Task: estimate the ML-r²SCAN+rVV10 result for P63/mmc Pm(0001) on Pm-3m NdB6(111) (remark: this method failed a lab check).
Answer: work of separation 2.46 J/m²